Estimates, from a fitted model

Table. ML-estimated fundamental band gap [eV].
C0.75N0.25 is 2.83
RbYCdSe3 (rubidium yttrium cadmium selenide) is 2.53
Al0.47In0.53P (aluminum indium phosphide) is 2.30
BaYTeO is 1.64
KSbSe2O8 is 4.02
FeNa2Ge3Se8 is 1.86
Cd12Ge17S58Au8 is 2.27
trigonal Mn4Ta1.6Nb0.4O9 (manganese tantalum niobium oxide) [#165] is 3.20
RbInTi3O8 (rubidium indium titanium oxide) is 3.29
Mg(LaS2)2 is 2.87
Mg5.1AlSn0.9O8 (magnesium aluminum tin oxide) is 5.71
Ho0.98Tb0.02VO4 (holmium terbium vanadium oxide) is 3.77
Li4Fe3Sn3Pd2F30 is 2.66
TlSn2Cl5 (thallium tin chloride) is 3.69
CdLiI3O9 is 4.04
Co0.97Ni0.03V2O6 is 1.36
MnSrSeF is 2.11
Mo0.82W0.18S2 (molybdenum tungsten sulfide) is 1.97
triclinic Re3Te4Cl [#2] is 0.92
EuCd2N2 is 1.05
Bi0.46Sb1.54Se2.85S0.15 is 1.00
Cs2In3AgSe6 (cesium indium silver selenide) is 1.79
HgNaAsSe3 is 1.91
Cs2HgGe3Se8 is 2.17
Cr2Si3O12 is 2.16
BiCuOS0.8Se0.2 is 1.00
LaOCl0.02Br0.98 is 5.39
Tl2Ge(AsSe3)2 is 1.32
CeGe3N5 is 2.64
Zn0.83Ca0.17O (zinc calcium oxide) is 3.52
Ga1.6Sb0.4Te0.3 is 0.60
Al2Ag4Te5 is 1.69